Machine-learning estimates, not calculations

## LaTaO4(001) (P21/c) covered by TmMg(100) (Pm-3m)
estimated r²SCAN+rVV10 results
remark: this method failed a lab check: work of separation
work of separation: 1.72 J/m²

## Cmcm ZrSi(001) on R-3m Pt2Te3(0001)
estimated r²SCAN+rVV10 results
work of separation: 1.25 J/m²

## Ga2O3(100) (C2/m) covered by InGaO3(11-20) (P63/mmc)
estimated r²SCAN+rVV10 results
work of separation: 1.11 J/m²

## RhSi(100) (P213) covered by HfH2(112) (I4/mmm)
estimated r²SCAN+rVV10 results
work of separation: 2.58 J/m²

## HfRu(110) (Pm-3m) covered by Ta5B6(010) (Cmmm)
estimated r²SCAN+rVV10 results
work of separation: 5.43 J/m²

## Fm-3m Co2FeAl(110) on P4/nmm LaCuOS(102)
estimated r²SCAN+rVV10 results
remark: this method failed a lab check: work of separation
work of separation: 1.47 J/m²

## NdMg2(100) (Fd-3m) covered by CuAl(001) (C2/m)
estimated r²SCAN+rVV10 results
work of separation: 2.75 J/m²

## Bi2GeTe4(0001) (R-3m) covered by Nb3Ge(111) (Pm-3n)
estimated r²SCAN+rVV10 results
remark: this method failed a lab check: work of separation
work of separation: 2.18 J/m²

## WP2(021) (Cmc21) covered by VH2(111) (Fm-3m)
estimated r²SCAN+rVV10 results
work of separation: 1.54 J/m²

## Co2MnSn(111) (Fm-3m) covered by ThNi2(0001) (P6/mmm)
estimated r²SCAN+rVV10 results
work of separation: 4.85 J/m²

## InN(11-20) (P63mc) covered by Ar(111) (Fm-3m)
estimated r²SCAN+rVV10 results
work of separation: 0.16 J/m²

## CaSnO3(10-14) (R-3) covered by KYS2(10-14) (R-3m)
estimated r²SCAN+rVV10 results
work of separation: 0.95 J/m²

## WSi2(110) (I4/mmm) covered by ScPt(111) (Pm-3m)
estimated r²SCAN+rVV10 results
work of separation: 3.69 J/m²

## P6/mmm AlB2(0001) on P63/mmc InSe(0001)
estimated r²SCAN+rVV10 results
remark: this method failed a lab check: work of separation
work of separation: 0.35 J/m²

## KLuS2(10-11) (R-3m) covered by Zr5Te4(110) (I4/m)
estimated r²SCAN+rVV10 results
remark: this method failed a lab check: work of separation
work of separation: 0.59 J/m²

## P63/mmc Sr(10-10) on P4/mmm TiAlN2(110) [rock salt (100)]
estimated r²SCAN+rVV10 results
work of separation: 0.65 J/m²

## Pa-3 RuS2(100) on Pm-3m UO3(110)
estimated r²SCAN+rVV10 results
work of separation: 0.94 J/m²

## TiO2(100) (P42/mnm) covered by RbCaF3(100) (Pm-3m)
estimated r²SCAN+rVV10 results
work of separation: 0.69 J/m²

## P-3m1 SiTe2(0001) on Fm-3m Au(110)
estimated r²SCAN+rVV10 results
work of separation: 1.08 J/m²

## LuPO4(110) (I41/amd) covered by SrSn(010) (Cmcm)
estimated r²SCAN+rVV10 results
remark: this method failed a lab check: work of separation
work of separation: 0.91 J/m²

## TaMoN(001) (P4/nmm) covered by Ti8C5(01-12) (R-3m)
estimated r²SCAN+rVV10 results
work of separation: 4.29 J/m²

## Hf2Ge(112) (I4/mcm) covered by NdPt2(111) (Fd-3m)
estimated r²SCAN+rVV10 results
work of separation: 4.06 J/m²

## Fm-3m TiN(100) on Fm-3m SrPo(100)
estimated r²SCAN+rVV10 results
remark: this method failed a lab check: work of separation
work of separation: 0.59 J/m²

## Na2Se(110) (Fm-3m) covered by BeS(110) (F-43m)
estimated r²SCAN+rVV10 results
work of separation: 0.61 J/m²

## CaF2(111) (Fm-3m) covered by LaPb3(111) (Pm-3m)
estimated r²SCAN+rVV10 results
remark: this method failed a lab check: work of separation
work of separation: 0.44 J/m²

## Pd2Si(11-21) (P-62m) covered by Ta5Si3(101) (I4/mcm)
estimated r²SCAN+rVV10 results
work of separation: 3.69 J/m²

## AgCoO2(10-10) (P63/mmc) covered by SrCN2(01-12) (R-3m)
estimated r²SCAN+rVV10 results
work of separation: 0.97 J/m²

## Cmcm Pd3Te2(010) on P63/mmc Ti(10-10)
estimated r²SCAN+rVV10 results
work of separation: 3.64 J/m²

## Pm-3m FeNi3(110) on P63/mcm Nb5N6(10-12)
estimated r²SCAN+rVV10 results
work of separation: 3.33 J/m²

## PbBrF(001) (P4/nmm) covered by Pt(111) (Fm-3m)
estimated r²SCAN+rVV10 results
remark: this method failed a lab check: work of separation
work of separation: 0.67 J/m²

## SrHfO3(010) (Pnma) covered by LaYO3(100) (Pnma)
estimated r²SCAN+rVV10 results
work of separation: 1.56 J/m²

## Pm-3m MgPd(100) on Fd-3m Ti2C(100)
estimated r²SCAN+rVV10 results
work of separation: 3.93 J/m²